Crystal  Space group  Functional  G [GPa]
Sc4GeC2As  P-6m2, no. 187  ML-DFT (r2SCAN)  71
Ga2TlO4  P41, no. 76  ML-r2SCAN+U  43.5